A fitted model's guesses for known or invented materials (not first-principles results)

| compound | space group | system | method | remark | result |
|---|---|---|---|---|---|
| yttrium indium oxide | Pnma | Inᵢ, in the growth that favours it most | ML-r2SCAN with HSE06 band edges | further charges may be stable | midgap formation energy 3.30 eV |
| ordered Sb₂Se₂.₆₂₅S₀.₃₇₅ | P1̄ | Agᵢ | an ML model of the study of a defect (r2SCAN+rVV10, against HSE06's band edges) | further charges may be stable | defect formation energy at mid-gap under the most favorable growth conditions 0.46 eV |
| In₂CsAsS₂ | I4̄m2 | Vac_Cs, in the growth that favours it most | ML-r2SCAN+rVV10 with HSE06 band edges | further charges may be stable | midgap formation energy 0.96 eV |
| Na₂Ge₃P₃ | C2/m | B_P, in the growth that favours it most | ML-r2SCAN with HSE06 band edges | further charges may be stable | midgap formation energy 2.29 eV |
| AlCd₂NaS₄ | I4̄2m | Vac_S, in the growth that favours it most | ML-r2SCAN with HSE06 band edges | further charges may be stable | midgap formation energy 1.55 eV |
| W₇Mo₇CrTaS₃₂ | P6̄m2 | Eu_W, in the growth that favours it most | ML-r2SCAN+rVV10 with HSE06 band edges | further charges may be stable | midgap formation energy 3.69 eV |
| boron nitride | R3m | Auᵢ | an ML model of the study of a defect (r2SCAN+rVV10, against HSE06's band edges) | further charges may be stable | defect formation energy at mid-gap under the most favorable growth conditions 8.41 eV |
| CdHgMg₂Se₄ | I4̄2m | Ho_Cd, in the growth that favours it most | ML-r2SCAN+rVV10 with HSE06 band edges | further charges may be stable | midgap formation energy 0.74 eV |